Predictions of a model fitted to DFT for real and hypothetical materials (not first-principles results).

1. RhSnBr5 (space group P2_1/c, #14), (10-1) surface: ML-r2SCAN meta-GGA surface energy per unit area 0.0 J/m2
2. Cr7PtC2 (space group P4/mmm, #123), (100) surface: ML-r2SCAN meta-GGA surface energy per unit area 2.2 J/m2
3. Y2AcGaLu2O9 (space group C2, #5), (112) surface: ML-r2SCAN meta-GGA surface energy per unit area 1.2 J/m2
4. RbAgS (space group P4_2/nmc, #137), (103) surface: ML-r2SCAN meta-GGA surface energy per unit area 0.3 J/m2
5. ZnSc2Se4 (space group Fd-3m), (310) surface: ML-r2SCAN meta-GGA surface energy per unit area 0.6 J/m2
6. KZn3Al3 (space group Pmmn, #59), (111) surface: ML-r2SCAN meta-GGA surface energy per unit area 0.6 J/m2
7. Ca3BC17 (space group Amm2, #38), (100) surface: ML-r2SCAN meta-GGA surface energy per unit area 0.6 J/m2
8. Hf3Zr3Mn2Ir2Rh2 (space group P4/mmm), (103) surface: ML-r2SCAN meta-GGA surface energy per unit area 2.0 J/m2
9. Nb3O7Cl (space group Pnma), (100) surface: ML-r2SCAN meta-GGA surface energy per unit area 0.3 J/m2
10. Cs2InBTe5 (space group Pc, #7), (010) surface: ML-r²SCAN+rVV10 surface energy per unit area 0.2 J/m2
11. YZnGaGe (space group P422, #89), (110) surface: ML-r2SCAN meta-GGA surface energy per unit area 1.0 J/m2
12. Cd6InAs4I3 (space group R3, #146), (12-32) surface: ML-r²SCAN+rVV10 surface energy per unit area 0.5 J/m2
13. Y8B7SbO24 (space group P-1, #2), (001) surface: ML-r2SCAN meta-GGA surface energy per unit area 0.8 J/m2
14. RhV2Se4 (space group C2/m), (001) surface: ML-r2SCAN meta-GGA surface energy per unit area 0.5 J/m2
15. Co5Si3 (space group Fd-3m), (111) surface: ML-r2SCAN meta-GGA surface energy per unit area 2.1 J/m2
16. BaCa(SO4)2 (space group P-1, #2), (110) surface: ML-r2SCAN meta-GGA surface energy per unit area 0.4 J/m2
17. Hg2Sn2SbAs3 (space group C2, #5), (111) surface: ML-r²SCAN+rVV10 surface energy per unit area 0.5 J/m2
18. Ti21Tl9Zn4In2 (space group P2/m, #10), (001) surface: ML-r2SCAN meta-GGA surface energy per unit area 1.3 J/m2
19. Ga2TaSbO8 (space group Cmmm, #65), (010) surface: ML-r2SCAN meta-GGA surface energy per unit area 0.6 J/m2
20. Na3OF (space group Pm-3m), (110) surface: ML-r2SCAN meta-GGA surface energy per unit area 0.6 J/m2
21. Sc2CAs (space group P6_3/mmc, #194), (21-31) surface: ML-r2SCAN meta-GGA surface energy per unit area 1.2 J/m2
22. La2Mg2Co (space group P4/mmm, #123), (103) surface: ML-r2SCAN meta-GGA surface energy per unit area 0.8 J/m2
23. Sc5Pt2 (space group C2/c, #15), (111) surface: ML-r2SCAN meta-GGA surface energy per unit area 1.4 J/m2
24. HgTiO3 (space group R-3c), (12-32) surface: ML-r²SCAN+U surface energy per unit area 0.9 J/m2